Machine-learning estimates for known or invented materials.

orthorhombic PdMg4Ba (No. 51) was studied in ML-DFT-r2SCAN, where its estimated band gap equals 0.00 eV.

Within ML-r²SCAN+U and PBEsol+U, monoclinic RuCoBa2O6 (No. 8) is found to have a static dielectric constant of 28.5.

Within ML-r²SCAN+rVV10, Mg(0001) on BN(0001) (layered boron nitride structure) (remark: this method failed a lab check) is found to have a work of separation of 0.22 J/m².

A (110)-oriented surface of orthorhombic In2V5Te6 (No. 55) was studied in ML-r²SCAN+rVV10, where its surface energy equals 0.34 J/m².